Output of a DFT surrogate for known or invented materials:

[an ML model of a dielectric-dependent hybrid + SOC] β-Ga₁.₇₅Al₀.₂₅O₃/β-Al₀.₇₅In₀.₅Ga₀.₇₅O₃ heterostructure on β-In₂O₃(010) (remark: this method failed a lab check): hole barrier from β-Al₀.₂₅Ga₁.₇₅O₃ into β-Al₀.₇₅In₀.₅Ga₀.₇₅O₃ = 0.1 eV
[an ML model of a dielectric-dependent hybrid + SOC] β-Ga₁.₂₅Al₀.₇₅O₃/β-Al₁.₅In₀.₂₅Ga₀.₂₅O₃ heterostructure on β-In₀.₂₅Ga₁.₇₅O₃(2̄01) (remark: this method failed a lab check): hole barrier from β-Al₀.₇₅Ga₁.₂₅O₃ into β-Al₁.₅In₀.₂₅Ga₀.₂₅O₃ = 0.1 eV
[an ML model of a dielectric-dependent hybrid + SOC] AgNbO₃/PbTi₀.₅Sn₀.₅O₃ heterostructure on KTa₀.₇₅Nb₀.₂₅O₃(001) (remark: this method failed a lab check): hole barrier from AgNbO₃ into PbSn₀.₅Ti₀.₅O₃ = 0.0 eV
[an ML model of a dielectric-dependent hybrid + SOC] Sr₀.₅Pb₀.₅Zr₀.₇₅Hf₀.₂₅O₃/Ca₀.₅Ba₀.₅TiO₃ heterostructure on BaTiO₃(001) (remark: this method failed a lab check): hole barrier from Sr₀.₅Pb₀.₅Zr₀.₇₅Hf₀.₂₅O₃ into Ba₀.₅Ca₀.₅TiO₃ = 0.6 eV
[an ML model of a dielectric-dependent hybrid + SOC] SrSnO₃/Ca₀.₅Sr₀.₅HfO₃ heterostructure on KTa₀.₂₅Nb₀.₇₅O₃(001) (remark: this method failed a lab check): hole barrier from SrSnO₃ into Sr₀.₅Ca₀.₅HfO₃ = -0.3 eV
[an ML model of a dielectric-dependent hybrid + SOC] LaScO₃/La₀.₅Y₀.₅Ga₀.₂₅Sc₀.₇₅O₃ heterostructure on Sr₀.₅Pb₀.₅HfO₃(001) (remark: this method failed a lab check): hole barrier from LaScO₃ into La₀.₅Y₀.₅Ga₀.₂₅Sc₀.₇₅O₃ = 0.0 eV
[an ML model of a dielectric-dependent hybrid + SOC] Ba0.5Sr0.5ZrO3/La0.5Y0.5Ga0.25Sc0.75O3 on PrScO3(001) (remark: this method failed a lab check): hole barrier from Ba₀.₅Sr₀.₅ZrO₃ into La₀.₅Y₀.₅Ga₀.₂₅Sc₀.₇₅O₃ = -0.5 eV
[an ML model of a dielectric-dependent hybrid + SOC] PbTiO3/KNb0.75Sb0.25O3 on PrScO3(001) (remark: this method failed a lab check): hole barrier from PbTiO₃ into KNb₀.₇₅Sb₀.₂₅O₃ = 1.1 eV
[an ML model of a dielectric-dependent hybrid + SOC] BaGeO₃/LaScO₃ heterostructure on KTa₀.₂₅Nb₀.₇₅O₃(001) (remark: this method failed a lab check): hole barrier from BaGeO₃ into LaScO₃ = 0.0 eV
[an ML model of a dielectric-dependent hybrid + SOC] β-AlGaO3/β-AlIn0.5Ga0.5O3 on β-Al0.5Ga1.5O3(010) (remark: this method failed a lab check): hole barrier from β-AlGaO₃ into β-AlIn₀.₅Ga₀.₅O₃ = 0.0 eV
[an ML model of a dielectric-dependent hybrid + SOC] β-Al₀.₂₅In₀.₂₅Ga₁.₅O₃/β-AlGaO₃ heterostructure on β-Al₀.₂₅Ga₁.₇₅O₃(010) (remark: this method failed a lab check): hole barrier from β-Al₀.₂₅In₀.₂₅Ga₁.₅O₃ into β-AlGaO₃ = 0.0 eV
[an ML model of a dielectric-dependent hybrid + SOC] β-Ga2O3/β-Al0.75In0.5Ga0.75O3 on β-Al0.5Ga1.5O3(001) (remark: this method failed a lab check): hole barrier from β-Ga₂O₃ into β-Al₀.₇₅In₀.₅Ga₀.₇₅O₃ = -0.2 eV